material=BO3Pr3S3, property=ML-estimated static relative permittivity, value=18.3
This thesis concerns YGe3 (Pm-3m), which has an ML-estimated modulus of compression of 74 gigapascals.
# ML-estimated bandgap of BaCuO3Sc: 3.22 electron volts
ZrSe0.95S1.05 sample notes — ML-estimated band gap energy should be 1.6 eV.